Approximate values: calculated results with some random noise added.

Property: electron barrier from ZrS3 into CsCuO; system: the CsCuO (110) (Cmcm)/zirconium trisulfide (001) (P21/m) heterojunction; approximate r²SCAN+rVV10 with HSE06 band edges value: about 1.11 eV.
[approximate r²SCAN+rVV10 with HSE06 band edges] The electron barrier from SrMnO3 into Si2N2O for the disilicon dinitride oxide (110) (Cmc21)/strontium manganite (111) (Pm-3m) heterojunction is 5.5 eV.
Result for the calcium stannate (0001) (R-3)/sodium chloride (100) (Fm-3m) heterojunction, approximate r²SCAN+rVV10 with HSE06 band edges level, electron barrier from NaCl into CaSnO3: about -0.9 eV.
Estimated electron barrier from ZnO into MgSe for the magnesium selenide (100) (Fm-3m)/zinc oxide (11-20) (P63mc) heterojunction (approximate r²SCAN+rVV10 with HSE06 band edges): about 1.41 eV.
With the approximate r²SCAN+rVV10 with HSE06 band edges functional, the electron barrier from SnO into CaGe2O5 for the CaGe2O5 (010) (P-1)/tin monoxide (001) (P4/nmm) heterojunction works out to 0.1 eV.
The electron barrier from La2O3 into LaRhO3 for the lanthanum rhodate (001) (Pnma)/lanthanum oxide (110) (Ia-3) heterojunction, according to approximate r²SCAN+rVV10 with HSE06 band edges, is -1.44 eV.
The entry for C2/m Al2O3(100) on F-43m AlSb(110) records the approximate r²SCAN+rVV10 with HSE06 band edges electron barrier from AlSb into Al2O3 as 2.46 eV.
The approximate r²SCAN+rVV10 with HSE06 band edges result for the electron barrier from AlGaN2 into InGaP2 of the InGaP2 (112) (P-4m2) [zincblende (110)]/AlGaN2 (100) (Pmc21) [wurtzite (11-20)] heterojunction is about -0.26 eV.
Within the approximate r²SCAN+rVV10 with HSE06 band edges approximation, the electron barrier from Ca3GeO into SnSe2 for the tin diselenide (0001) (P-3m1)/Ca3GeO (110) (Imma) heterojunction takes the value about -0.59 eV.
Note that the approximate r²SCAN+rVV10 with HSE06 band edges electron barrier from RbErO2 into AlSb for the aluminum antimonide (110) (F-43m)/RbErO2 (10-14) (R-3m) heterojunction (remark: 4f levels left out) is about -1.1 eV.
Estimated electron barrier from YInO3 into Bi2S3 for the bismuth sulfide (100) (Pnma)/yttrium indium oxide (11-20) (P63cm) heterojunction (approximate r²SCAN+rVV10 with HSE06 band edges): -1.82 eV.
We consider the calcium metaniobate (010) (Pbcn)/aluminum phosphide (110) (F-43m) heterojunction, for which the approximate r²SCAN+rVV10 with HSE06 band edges electron barrier from AlP into CaNb2O6 is -1.00 eV.
For the electron barrier from BaMoO4 into SnF4 for the tin(IV) fluoride (001) (I4/mmm)/barium molybdate (001) (I41/a) heterojunction, the approximate r²SCAN+rVV10 with HSE06 band edges value is about -4.8 eV.
Next is the In4Sn3O12 (001) (P-1)/zirconia (100) (P42/nmc) heterojunction, where approximate r²SCAN+rVV10 with HSE06 band edges puts the electron barrier from ZrO2 into In4Sn3O12 at about -3.71 eV.
